These calculated values have been blurred a little, so none is exact.

In the approximate HSE06 description of a pair made of F on the S site and Se on the S site (F_S–Se_S) in molybdenite (molybdenum disulfide) (#194) (remark: F_S–Se_S(0) has its parts in two layers), the E_bind (energy cost of separating the pair) for neutral defects is 0.3 eV.
Our approximate HSE06 estimate of the E_bind (energy cost of separating the pair) for neutral defects for a pair made of B on the C site and H at an interstitial site (B_C–H_i) in 4H-silicon carbide (#186) is 3.39 eV.
Q: What is the approximate HSE06 E_bind (energy cost of separating the pair) for neutral defects for a pair made of Ga on the Zr site and F at an interstitial site (Ga_Zr–F_i) in monoclinic zirconia (remark: the host may rearrange around F_i(0); F_i can rearrange into a lower defect)? A: about 2.1 eV.
If you need the E_bind (energy cost of separating the pair) for neutral defects for a pair made of Mg on the Ti site and an O vacancy (Mg_Ti–V_O) in tetragonal strontium titanate (remark: sensitive to the host's soft mode; the perfect host can distort, which the reference lacks; the host may rearrange around Mg_Ti(0)), approximate HSE06 gives 5.50 eV.
Based on approximate HSE06, the E_bind (energy cost of separating the pair) for neutral defects for a pair made of Mg on the Ti site and Mg on the Ti site (Mg_Ti–Mg_Ti) in anatase titanium dioxide (#141) (remark: the host may rearrange around Mg_Ti–Mg_Ti(0)) is estimated at about 0.82 eV.
Property: E_bind (energy cost of separating the pair) for neutral defects; system: a pair made of Al on the Sc site and N on the O site (Al_Sc–N_O) in cubic scandium oxide (#206); approximate HSE06 value: about 0.06 eV.
